Q: What does ML-r²SCAN+U give for Li4Ti5V3O16 (space group Cm)?
A: The bulk modulus is 135 GPa.

Q: What does ML-r²SCAN+U+rVV10 give for TlCdMnCl₆ (thallium cadmium manganese chloride) (space group C2, No. 5)?
A: The formation energy is -1.27 eV/atom.